Properties predicted by machine learning (not simulated directly)

Crystal & Space group & Theory & G-modulus [GPa] \\
\hline
CaKFeB2 & Pmc21 & ML-DFT (PBEsol) & 16.4 \\
Ru$_{2}$TaGa & Fm$\bar{3}$m & ML-r2SCAN+rVV10 & 142 \\
Zr$_{2}$CuSi$_{4}$Rh$_{7}$ & C2/m & ML-DFT (r2SCAN) & 88 \\
Mg3Hg9GeTe3S16 & Pmm2 & ML-DFT (r2SCAN) & 13.2 \\
C3H9Cl3AlOP & Cc & ML-r2SCAN+rVV10 & 4.58 \\
Cu$_{15}$Zn$_{13}$Al$_{4}$ & P4mm & ML-DFT (r2SCAN) & 46.7 \\
Heusler Pd$_{2}$HfGa & - & ML-DFT (PBEsol) & 22.9 \\
Li$_{3}$Pd$_{5}$ & P4/mmm & ML-DFT (r2SCAN) & 36.2 \\
Ti2MnV2B6 & Cmmm & ML-DFT (r2SCAN) & 227 \\
CuAu$_{4}$Si & P$\bar{1}$ & ML-DFT (r2SCAN) & 21.1 \\
Sc$_{5}$Ag$_{2}$Au$_{5}$ & P1 & ML-DFT (r2SCAN) & 36.5 \\
Pd$_{2}$HgC & P6$_{3}$/mmc & ML-DFT (PBEsol) & 39.0 \\
K$_{2}$IrV$_{2}$O$_{8}$ & P$\bar{4}$ & ML-r2SCAN+rVV10 & 17.7 \\
TaH$_{12}$N$_{8}$O$_{6}$ & Aea2 & ML-r2SCAN+rVV10 & 10.9 \\
AcNi$_{2}$Si$_{2}$ & C2/c & ML-DFT (r2SCAN) & 45.7 \\
Ca$_{2}$Al$_{3}$Si$_{4}$ & C2/m & ML-DFT (r2SCAN) & 33.6 \\
LaTi$_{4}$(PO$_{4}$)$_{6}$ & P1 & ML-r2SCAN+U & 47.7 \\
MgPtAu & F-43m & ML-DFT (r2SCAN) & 32.9 \\
Hf$_{3}$Sc$_{8}$SnO$_{20}$ & P$\bar{1}$ & ML-r2SCAN+U & 87 \\
NaYPd$_{6}$B & F$\bar{4}$3m & ML-DFT (r2SCAN) & 50 \\
Ir$_{6}$O & R$\bar{3}$ & ML-r2SCAN+rVV10 & 149 \\
FePt$_{5}$Si & P4/mmm & ML-DFT (r2SCAN) & 92 \\
Zr3MnRh2 & Cmmm & ML-DFT (r2SCAN) & 40.5 \\
CoAgBeSi & R$\bar{3}$m & ML-DFT (r2SCAN) & 57 \\